Approximate values from a learned model for possibly hypothetical materials (not simulated directly):

At the ML-r²SCAN+rVV10 level, amorphous As72Pb28 oxide (remark: a learned potential made the glass) shows a Young's modulus of 37.8 GPa.

At the ML-r²SCAN level, CaNb2O(P4O13)(P2O7) (C2/m) shows a clamped-ion permittivity ε∞ computed with the r2SCAN functional of 2.93.

According to ML-r²SCAN+rVV10 with HSE06 band edges, a rock-salt InTe(111)/hexagonal InN(10-10) stack (remark: this method failed a lab check) has a barrier height ΦBn of -0.73 eV.

At the ML-HSE06 + SOC level, In0.25Ga0.75P/In0.5Ga0.5As0.0625P0.9375 on GaAs(001) (remark: this method failed a lab check) shows a band offset VBM(first layer) − VBM(second layer) of 0.03 eV.

According to ML-r²SCAN+rVV10, KYMgCl6 (P-31c) has a shear modulus G of 8.9 GPa.

At the ML-r²SCAN level, Zr10Nb9Al2Zn2Ga12 (Cm) shows an unscreened plasma frequency of 2.11 eV.

At the ML-r²SCAN level, selenium dissolved at low concentration in hafnium (Hf) (P6_3/mmc) shows a heat of solution with respect to the pure elemental solute of -0.31 eV.

According to ML-HSE06, the NaDy(CO3)2 (11-1) surface (C2/c) (from the bulk band edges) (remark: 4f levels left out) has an E_vac − E_VBM of 8.09 eV.

At the ML-r²SCAN+rVV10 with HSE06 band edges level, Fm-3m K2SnCl6(111) on P-3m1 ZrS2(0001) shows a band offset VBM(film) − VBM(substrate) of -1.02 eV.

According to ML-HSE06 on a learned potential's paths, Ag_i migration in KAgTe (P4/nmm) (ion charge: 1, path: the easiest) has an activation energy for migration of 0.09 eV.

According to ML-r²SCAN+rVV10, NaPrS2 (P4/mmm) has a shear modulus G of 34.3 GPa.

At the ML-r²SCAN+rVV10 level, the Y5GaTe4 (0001) surface (R-3m) shows a specific surface energy of 1.02 J/m².